# Values estimated by a neural network for possibly hypothetical materials

Ni8 Ru2 Sb1 in #12; ML-r²SCAN; reflectance at 633 nm 68.7 %